Estimates, from a fitted model

compound | ML-estimated C13 [GPa]
Mn<sub>9</sub>P<sub>5</sub>, 49
NbErS<sub>4</sub>, 47
La1.88Ba0.12CuO4, 100
Zr<sub>0.05</sub>Hf<sub>0.95</sub>, 68
Mn<sub>4</sub>S, 42
Co<sub>0.2</sub>Ni<sub>0.8</sub>PdO<sub>2</sub>, 150
Pd3SeS7, 23